ML estimates for real and hypothetical materials (not calculations)

formula & space group & case & functional & median lifetime (heat carriers) [ps] \\
\hline
orthorhombic Cu$_2$GeO$_4$ & Fddd, No. 70 & at 300 K & ML-r2SCAN+rVV10 & 13.4 \\
tetragonal LaPS$_4$ & I4$_1$/acd, No. 142 & at 300 K & ML-r2SCAN & 28.3 \\
tetragonal Ti$_2$Ni$_2$SnPt & I$\bar{4}$2d, No. 122 & at 300 K & ML-r2SCAN & 25.3 \\
Rb4PuO5 & I4 & at 300 K & ML-r2SCAN+U & 5.8 \\
Ba6MgAl6Zn3P14 & C2/m & at 300 K & ML-r2SCAN & 14.6 \\
trigonal Ca$_5$Pt$_2$O$_9$ & P321, No. 150 & at 300 K & ML-r2SCAN & 6.5 \\
hexagonal RbLuTe$_2$ & P6$_3$/mmc, No. 194 & at 300 K & ML-r2SCAN+rVV10 & 12.5 \\
cubic BaAgP & Pa$\bar{3}$, No. 205 & at 300 K & ML-r2SCAN+rVV10 & 12.3 \\